# Approximate values from a learned model for real and hypothetical materials (not first-principles results)

AgMg(110) on YF3(010) (β-YF3 structure) by ML-r2SCAN+rVV10 (remark: this method failed a lab check) -> interface separation energy 0.43 J/m²